compound & space group & case & method & remark & result \\
\hline
amorphous ZrGaSeS (atomic ratio Zr:Ga:Se:S = 42:7:35:16) & - & - & ML-r²SCAN+D3 & a learned potential made the glass & estimated gap without tail states 2.29 eV \\
La$_{6}$CuGa(103) slab & I4/mmm, #139 & - & ML-RPBE & - & adsorption energy of H by RPBE -0.73 eV \\
RbLaO$_{2}$(10$\bar{1}$4) with an AgIn$_{5}$Se$_{8}$(001) overlayer & - & - & ML-r²SCAN+rVV10 & this method failed a lab check & work of separation 0.52 J/m² \\
Ca$_{2}$ZnO$_{2}$Se & R3m, #160 & - & ML-r²SCAN & - & shear modulus 36.9 GPa \\
Ca$_{2}$Ge(100) grown on PbCl$_{2}$(001), fit 3 & - & - & ML-r²SCAN+rVV10 with HSE06 band edges & - & valence offset (film less substrate) 3.77 eV \\
Pd2C & Fd-3m & - & ML-r²SCAN & - & bulk modulus 188 GPa \\
amorphous SiO$_{2}$ covered by Pb$_{3}$Sn & - & - & ML-r²SCAN & a learned potential made the glass; this method failed a lab check & effective work function 3.96 eV \\
trigonal Mg$_{3}$Sb$_{2}$ & - & Mg-site Ti (Ti$_{\mathrm{Mg}}$) & ML-DD-RSH-CAM & further charges may be stable & transition level above valence band (0/-1) 0.65 eV \\